Estimated by a model fitted to DFT

Q: What does ML-estimated r2SCAN+rVV10 give for Hf₃AlN(001) grown on CoGa₃(100)?
A: The work of separation is 2.9 J/m².

Task: estimate the ML-estimated r2SCAN+rVV10 result for P21/c MoO2(10-1) on P6/mmm LaZn5(0001).
Answer: work of separation 2 J/m²

Task: estimate the ML-estimated r2SCAN+rVV10 result for HgCdTe₂(100) [zincblende (110)] grown on ScAuSn(110).
Answer: work of separation 1.7 J/m²

Task: estimate the ML-estimated r2SCAN+rVV10 result for CoPt(101) grown on Ti₂O₃(0001).
Answer: work of separation 2.7 J/m²

Task: estimate the ML-estimated r2SCAN+rVV10 result for F-43m TiCoSb(110) on P21/c As2S3(010).
Answer: work of separation 1.5 J/m²

Q: What does ML-estimated r2SCAN+rVV10 give for La₂Si₂O₇(011) grown on hexagonal MoS₂(0001)?
A: The work of separation is 0.3 J/m².

Task: estimate the ML-estimated r2SCAN+rVV10 result for Cmcm ZrSi2(010) on R-3c Ga2O3(0001) (remark: this method failed a lab check: work of separation).
Answer: work of separation 2.1 J/m²

Task: estimate the ML-estimated r2SCAN+rVV10 result for Re(0001) on NbC(110) (rock salt structure) (remark: this method has passed no lab check, and failed one on pairs that react).
Answer: work of separation 5.3 J/m²

Task: estimate the ML-estimated r2SCAN+rVV10 result for Zr₅Al₃C(101̄0) grown on VFeSb(110) (remark: this method failed a lab check: work of separation).
Answer: work of separation 3.2 J/m²

Q: What does ML-estimated r2SCAN+rVV10 give for HoN(100) grown on RhF₃(101̄4)?
A: The work of separation is 2.8 J/m².

Q: What does ML-estimated r2SCAN+rVV10 give for WB(112) grown on AuI(001) (remark: this method failed a lab check: work of separation)?
A: The work of separation is 0.7 J/m².

Q: What does ML-estimated r2SCAN+rVV10 give for Cmcm Zr3AlN(021) on I-42d AgAlS2(101) (remark: this method failed a lab check: work of separation)?
A: The work of separation is 2.5 J/m².

Task: estimate the ML-estimated r2SCAN+rVV10 result for CaI₂(0001) grown on AgCuS(001).
Answer: work of separation 0.2 J/m²

Task: estimate the ML-estimated r2SCAN+rVV10 result for CoPt(100) grown on Cu₃TaSe₄(110) (remark: this method failed a lab check: work of separation).
Answer: work of separation 1.7 J/m²

Task: estimate the ML-estimated r2SCAN+rVV10 result for K₃AuO(110) grown on CuAlTe₂(110).
Answer: work of separation 0.8 J/m²

Task: estimate the ML-estimated r2SCAN+rVV10 result for Pnma Ir2Si(010) on Pca21 ZrO2(110) (remark: this method failed a lab check: work of separation).
Answer: work of separation 2.1 J/m²